Machine-learning estimates for materials that may not exist (not calculations)

compound, space group, theory, −Re(ε)/Im(ε) at a wavelength of 633 nm
YZrIr2Ga4, P-43m, ML-r2SCAN, 0.0